Surrogate-model predictions

P63/mmc ScTe(10-13) on P-3m1 SrZn2As2(0001); estimated r2SCAN+rVV10 (remark: this method failed a lab check: work of separation); interface separation energy: 1.26 J m-2
ZnWO<sub>4</sub> (110) (P2/c)/K<sub>2</sub>PtS<sub>2</sub> (001) (Immm); estimated r2SCAN+rVV10; interface separation energy: 0.68 J m-2
LaSn<sub>3</sub> (110) (Pm-3m)/PbClF (001) (P4/nmm); estimated r2SCAN+rVV10 (remark: this method failed a lab check: work of separation); interface separation energy: 0.57 J m-2
Sb (0001) (R-3m)/MgF<sub>2</sub> (100) (P4<sub>2</sub>/mnm); estimated r2SCAN+rVV10 (remark: this method failed a lab check: work of separation); interface separation energy: 0.22 J m-2
Ti<sub>6</sub>O (10-10) (P-31c)/InBi (001) (P4/nmm); estimated r2SCAN+rVV10; interface separation energy: 2.5 J m-2
PbTiO<sub>3</sub> (100) (P4mm)/KErS<sub>2</sub> (0001) (R-3m); estimated r2SCAN+rVV10; interface separation energy: 0.48 J m-2
YP (100) (Fm-3m)/Al<sub>2</sub>O<sub>3</sub> (100) (C2/m); estimated r2SCAN+rVV10 (remark: this method failed a lab check: work of separation); interface separation energy: 0.47 J m-2
LiCl (100) (Fm-3m)/Y<sub>3</sub>TaO<sub>7</sub> (010) (C222<sub>1</sub>); estimated r2SCAN+rVV10; interface separation energy: 0.7 J m-2
FeAl<sub>6</sub> (001) (Cmcm)/Co (100) (Fm-3m); estimated r2SCAN+rVV10; interface separation energy: 4.45 J m-2
C2/m NbTe2(20-1) on P63/mmc GaS(0001); estimated r2SCAN+rVV10 (remark: this method failed a lab check: work of separation); interface separation energy: 0.28 J m-2
Bi<sub>2</sub>GeTe<sub>4</sub> (0001) (R-3m)/NaNO<sub>3</sub> (0001) (R-3c); estimated r2SCAN+rVV10; interface separation energy: 0.16 J m-2
Fm-3m NaF(100) on Pnma Ca3SiO(100); estimated r2SCAN+rVV10; interface separation energy: 0.49 J m-2
Pd<sub>3</sub>Sn (111) (Pm-3m)/SiO<sub>2</sub> (101) (P4<sub>1</sub>2<sub>1</sub>2); estimated r2SCAN+rVV10 (remark: this method failed a lab check: work of separation); interface separation energy: 1.94 J m-2
Ag<sub>3</sub>Sn (100) (Pmmn)/Zr<sub>3</sub>Al<sub>3</sub>C<sub>5</sub> (0001) (P6<sub>3</sub>/mmc); estimated r2SCAN+rVV10; interface separation energy: 2.09 J m-2
Ti<sub>2</sub>GaN (0001) (P6<sub>3</sub>/mmc)/BaCO<sub>3</sub> (001) (Pnma); estimated r2SCAN+rVV10 (remark: this method failed a lab check: work of separation); interface separation energy: 0.43 J m-2
MgAu (110) (Pm-3m)/CoSi<sub>2</sub> (110) (Fm-3m); estimated r2SCAN+rVV10; interface separation energy: 2.27 J m-2
F-43m TiPtGe(100) on P63/mmc MgMoN2(10-12); estimated r2SCAN+rVV10; interface separation energy: 2.57 J m-2
I-42m Ag2BaGeS4(001) on F-43m YPtSb(100); estimated r2SCAN+rVV10; interface separation energy: 1.28 J m-2
Fe<sub>2</sub>B (101) (I4/mcm)/Co (100) (Fm-3m); estimated r2SCAN+rVV10; interface separation energy: 4.77 J m-2
HfW<sub>2</sub> (100) (Fd-3m)/GaN (110) (F-43m); estimated r2SCAN+rVV10 (remark: this method failed a lab check: work of separation); interface separation energy: 3.42 J m-2
Pt (100) (Fm-3m)/LaCuOSe (101) (P4/nmm); estimated r2SCAN+rVV10 (remark: this method failed a lab check: work of separation); interface separation energy: 1.95 J m-2
Pd<sub>13</sub>Te<sub>3</sub> (100) (Fd-3m)/RuO<sub>2</sub> (110) (P4<sub>2</sub>/mnm); estimated r2SCAN+rVV10; interface separation energy: 2.05 J m-2
ScPd<sub>3</sub> (111) (Pm-3m)/SrNiF<sub>6</sub> (11-20) (R-3m); estimated r2SCAN+rVV10 (remark: this method failed a lab check: work of separation); interface separation energy: 3 J m-2
P-3m1 Ni2In3(0001) on P63/mmc WS2(0001); estimated r2SCAN+rVV10 (remark: this method failed a lab check: work of separation); interface separation energy: 0.46 J m-2